Co₄₂Fe₄₂P₁₆ metallic glass; ML-DFT-r2SCAN (remark: a learned potential made the glass); energy of formation ΔEf: -0.1 eV per atom
Ni2Rh3Al3 in R-3m; ML-DFT-r2SCAN; shear modulus G: 96 GPa
WRh₃/Ge (110) stack; ML-r2SCAN with HSE06 band edges (remark: this method failed a lab check); Schottky barrier to the conduction band: 0.6 eV
ordered Sn₀.₈₇₅Ge₀.₁₂₅O₂ in Immm, Cl-for-O substitution (Cl_O); ML-DFT-HSE06 (remark: further charges may be stable); (0/+) charge transition level above the VBM: 2.8 eV
potassium silver tantalum selenide (K₂AgTaSe₄) in Fddd; ML-r2SCAN+rVV10 (remark: without LO-TO splitting); ω_max(Γ): 290 cm⁻¹
Rb3Y2(AsO4)3 in C2; ML-DFT-r2SCAN; r2SCAN electronic dielectric constant: 2.9
β-Al0.75Ga1.25O3/β-Al1.5Ga0.5O3 on β-In0.25Ga1.75O3(010); an ML model of a dielectric-dependent hybrid+SOC (remark: this method failed a lab check); CBO (β-Al₁.₅Ga₀.₅O₃ − β-Al₀.₇₅Ga₁.₂₅O₃): 0.7 eV
V₂PdW₂OF₂₀ in P-1; ML-r2SCAN+U; hole effective mass mp*: 24 m_0